La$_{2}$Al$_{2}$GaH$_{3}$N$_{6}$ (space group P2/c)
functional: ML-r2SCAN
estimated band gap: 2.74 eV

Ag$_{3}$ScSe$_{3}$ (space group P2$_{1}$/m)
functional: ML-r2SCAN
estimated band gap: 0.72 eV